Predictions of a model fitted to DFT for materials that may not exist (not simulated directly):

ML-HSE06 + spin-orbit coupling run on InAsP (P content 31.25%)–CdS heterointerface, (110) orientation, at the in-plane lattice constant of GaAs (remark: this method failed a lab check) finished: CBO (CdS − InAs0.6875P0.3125) = -0.04 eV
ML-hybrid DFT (HSE06) run on orthorhombic ordered PuIn0.5Ga0.5O4 in Aem2, #39 finished: predicted bandgap energy = 2.22 eV
ML-r2SCAN+rVV10 run on triclinic C13H8ClNO3 in P-1, #2 finished: G = 5.8 GPa
ML-DFT (r2SCAN) run on BaSi6 contact to 6H-SiC(0001) finished: energy per unit interface area = 1.24 J m⁻²